GeS2 (Fdd2), F on the S site (F(S)) / ML-r²SCAN+rVV10 with HSE06 band edges (remark: further charges may be stable) / ε(0/+1) − Ev 1.78 eV
niobium in aluminum at 650 K / ML-r²SCAN / GB segregation free energy -0.37 eV
amorphous tin silicon indium zirconium oxide (Sn0.48Si0.32In0.15Zr0.05O1.925) / ML-r²SCAN (remark: a learned potential made the glass) / total dielectric constant (electronic + ionic) 11.2
Pd4AlSi3 (R3) / ML-r²SCAN, quasi-harmonic to first order / average linear CTE at 300 K (r2SCAN) 12.5 ppm/K